Fe$_7$Ga(001) surface in I4/mmm
functional: an ML model of the study of adsorption in HSE06 (starting from r²SCAN's structures)
ΔE_H* (HSE06): -0.60 eV

CuTa2Ge in I4/mmm, (114) surface
functional: ML-RPBE
adsorption energy of atomic chlorine at the GGA-RPBE level: -1.87 eV

Zr$_5$Sc$_{10}$Ge$_9$C$_3$(10-10) surface in P6$_3$/m
functional: an ML model of the study of adsorption in HSE06+D4 (starting from r²SCAN's structures)
ΔE_H* (HSE06+D4): -1.18 eV

C$_7$H$_3$NO$_6$U(11-3) surface in P2$_1$/c
functional: ML-RPBE
adsorption energy of atomic sulfur at the GGA-RPBE level: 0.84 eV

Mn$_3$NiSi(110) surface in P2$_1$3
functional: ML-RPBE
adsorption energy of atomic carbon at the GGA-RPBE level: 1.53 eV

MnTe$_2$ (manganese ditelluride) in C2/m, (20-1) slab
functional: ML-RPBE
adsorption energy of OH calculated with the RPBE functional: 1.02 eV

Fe4Ta6Mo6InGeC9 in Cm, (001) surface
functional: ML-RPBE
adsorption energy of atomic oxygen at the GGA-RPBE level: 0.12 eV

MgLa$_2$Ge$_2$(001) surface in I4/mmm
functional: ML-RPBE
adsorption energy of OH calculated with the RPBE functional: -1.49 eV

Pd2O3 in R-3c, (02-21) surface
functional: ML-r2SCAN
adsorption energy E$_{ads}$ of O at the r2SCAN level: 2.36 eV

ScNbC2 in R-3m, (10-14) surface
functional: ML-r2SCAN
adsorption energy E$_{ads}$ of H at the r2SCAN level: -0.84 eV

Ba$_5$Al$_2$Ge(114) surface in I4/mmm
functional: ML-RPBE
adsorption energy of atomic hydrogen at the GGA-RPBE level: -0.53 eV

ordered Cu$_3$Ge$_{0.25}$Si$_{0.75}$(112) surface in P4/mmm
functional: ML-RPBE
adsorption energy of atomic sulfur at the GGA-RPBE level: -0.88 eV